These calculated values have been blurred a little, so none is exact.

Entry for the Mg-Ga pair ($\mathrm{Mg_{Si}}$–$\mathrm{Ga_{Si}}$) in quartz (silicon dioxide) (P3$_{2}$21) (remark: the host may rearrange around Mg_Si(0)): approximate HSE06 binding energy (positive if they attract) (between neutral defects) = about 2.17 eV.
Turning to YB12 on ZnO(000-1) (remark: this method failed its lab check), the approximate r2SCAN with HSE06 band edges hole barrier amounts to about 2.28 eV.
Result for the S-S pair ($\mathrm{S_{O}}$–$\mathrm{S_{O}}$) in quartz (silicon dioxide) (P3$_{2}$21), approximate PBE0 level, binding energy (positive if they attract) (S_O(+1) + S_O(+1) → S_O–S_O(+2)): about 0.71 eV.
Evaluating the hole barrier for the cubic PtSn$_{2}$ (111)/cubic C (111) interface (remark: this method failed a lab check: a barrier's change between two metals on one substrate) with approximate r2SCAN+rVV10 with HSE06 band edges gives about 1.57 eV.
Note on a LaAl$_{x}$Sc$_{1-x}$O$_{3}$ (x = 0.75)/Ba$_{x}$Pb$_{1-x}$TiO$_{3}$ (x = 0.5) heterostructure, coherently strained to (001)-oriented SrTiO$_{3}$: hole barrier from the first layer into the second with approximate dielectric-dependent hybrid + spin-orbit coupling is -1.00 eV.
For triclinic Nb$_{2}$Se$_{9}$ (001) grown on chalcopyrite MgGeAs$_{2}$ (001), approximate r2SCAN+rVV10 with HSE06 band edges gives the conduction offset (film less substrate) as about -0.1 eV.
The predicted hole barrier from the first layer into the second for a Si$_{1-x}$Ge$_{x}$ (x = 0.9375)/Si$_{1-x}$Ge$_{x}$ (x = 0.8125) heterostructure, coherently strained to (001)-oriented Si$_{0.0625}$Ge$_{0.9375}$, using approximate HSE06 + spin-orbit coupling, is 0.31 eV.
Q: What is the approximate r²SCAN binding energy (positive if they attract) (Al_Zr(-1) + H_i(+1) → Al_Zr–H_i(0)) for Al on Zr's site next to interstitial H in monoclinic ZrO2 (P21/c)? A: 0.21 eV.
The entry for Sc migration by the vacancy mechanism in GaSb (F-43m, zinc-blende, on Ga's site, paired with a vacancy of Ga, charge -3) records the approximate r²SCAN migration barrier (in all three dimensions) as 1.55 eV.
Within approximate r²SCAN, the segregation energy at the deepest site for Ca dissolved in Ta at 900 K comes to -1.47 eV.
Method: approximate r2SCAN+rVV10 with HSE06 band edges; property: conduction offset (film less substrate); structure: orthorhombic LaYO$_{3}$ (100) grown on orthorhombic SnS (100); value: about 2.7 eV.
Estimated hole barrier from the lower sheet into the upper for a vertical CdCl$_{2}$/In2Se3-tet heterostructure of monolayers (remark: this method failed a lab check: barrier for holes) (approximate r2SCAN+rVV10 with HSE06 band edges): about 3.23 eV.
This section concerns the Be-B pair ($\mathrm{Be_{Si}}$–$\mathrm{B_{C}}$) in 4H-silicon carbide (remark: B_C–Be_Si(+2) can rearrange into a lower defect; B_C–Be_Si(+2) has rearranged away from the named sites; B_C–Be_Si can rearrange into a lower defect), whose metastable transition level above valence band (+2/+1) in approximate r²SCAN is 0.48 eV.
System: the S-P pair ($\mathrm{S_{C}}$–$\mathrm{P_{C}}$) in diamond (carbon) (remark: P_C–S_C(+3) may not be converged); functional: approximate HSE06; transition level below conduction band (+3/+2): 4.0 eV.
If approximate r2SCAN+rVV10 is used for P63/mmc Hf(0001) on R-3m Bi3Se4(0001), the resulting work of separation is about 3.19 J/m².
For the interface of Si on Si0.75Ge0.25(001) (remark: the alloy is an ordered stand-in), we find the approximate HSE06 conduction band offset (Si less Si0.75Ge0.25) to be -0.04 eV.
